Zn3Pd4Zr (R-3m) | ML-r2SCAN meta-GGA | ħω_p: 4.70 eV
IrNiMg4 (P4/mmm) | ML-r2SCAN meta-GGA | ħω_p: 4.79 eV
RhTiTe4 (C2/m) | ML-r²SCAN+rVV10 | ħω_p: 2.86 eV
TlInLa (C2/m) | ML-r2SCAN meta-GGA | ħω_p (r²SCAN): 2.82 eV
CaCu2P4 (I4/mmm) | ML-r2SCAN meta-GGA | ħω_p: 2.96 eV
Nb4GaAlC2 (P-6m2) | ML-r2SCAN meta-GGA | ħω_p: 3.97 eV
Zn3Au4Ga2 (C2/m) | ML-r2SCAN meta-GGA | ħω_p: 6.89 eV
Cu6PdNi5 (Immm) | ML-r2SCAN meta-GGA | ħω_p: 4.80 eV
Cl2IrV (R3m) | ML-r²SCAN+rVV10 | ħω_p: 2.25 eV
Au9Sn2Ga3InBa4 (I-4m2) | ML-r2SCAN meta-GGA | ħω_p: 3.59 eV
Sn4Rh3TiLa2 (P-4m2) | ML-r2SCAN meta-GGA | ħω_p: 3.07 eV
Ga2RuTi6 (P-62m) | ML-r2SCAN meta-GGA | ħω_p: 2.31 eV
CaSr2SiO (P4/mmm) | ML-r2SCAN meta-GGA | ħω_p: 0.48 eV
Al6Ag12Mg (R-3) | ML-r2SCAN meta-GGA | ħω_p: 5.65 eV
V4Co3 (R-3m) | ML-r2SCAN meta-GGA | ħω_p: 3.02 eV
CoMn3Ta2 (P63/mmc) | ML-r2SCAN meta-GGA | ħω_p: 2.09 eV
Zn2Pt4Ca2Sr3P6 (P-3m1) | ML-r²SCAN, from the Fermi surface | ⟨ωp⟩: 4.22 eV
Bi2SnTi5 (I4/mcm) | ML-r2SCAN meta-GGA | ħω_p: 2.06 eV
PTiS2 (R-3m) | ML-r2SCAN meta-GGA | ħω_p: 3.90 eV
Rh2IrTi5Ta2 (P4/mmm) | ML-r2SCAN meta-GGA | ħω_p: 3.89 eV
AgMg2CaSi4 (R-3m) | ML-r2SCAN meta-GGA | ħω_p: 3.60 eV
IrCoCaGe2 (I-4m2) | ML-r2SCAN meta-GGA | ħω_p: 3.67 eV
Os3O8 (Cmmm) | ML-r2SCAN meta-GGA | ħω_p: 2.67 eV
Ti2S3 (C2/m) | ML-r²SCAN+rVV10 | ħω_p: 2.58 eV
Al5Zn3Ba2 (P-4m2) | ML-r2SCAN meta-GGA | ħω_p: 4.40 eV
Au3NiMg2 (P4/mmm) | ML-r2SCAN meta-GGA | ħω_p: 6.22 eV
Cu3In3AcBa4 (P3) | ML-r2SCAN meta-GGA | ħω_p: 1.94 eV
Sn2Ga2Ti (P4/mmm) | ML-r2SCAN meta-GGA | ħω_p: 5.25 eV
Zn3YCa (Cmcm) | ML-r2SCAN meta-GGA | ħω_p: 3.88 eV
CaMg3Ag2 (P6/mmm) | ML-r2SCAN meta-GGA | ħω_p: 5.81 eV
RhSrPbO3 (P-43m) | ML-r2SCAN meta-GGA | ħω_p: 2.66 eV
BaCaSn2 (P21/m) | ML-r2SCAN meta-GGA | ħω_p: 1.90 eV